Estimated by a model fitted to DFT

ML-predicted HSE06 predicts that a nearest-neighbor pair of an extra, interstitial beryllium atom and a vacancy on the nitrogen site in β-Si3N4 has a stabilization energy of the pair in v_N(+1) + Be_i(+2) → v_N–Be_i(+3) of -0.7 eV.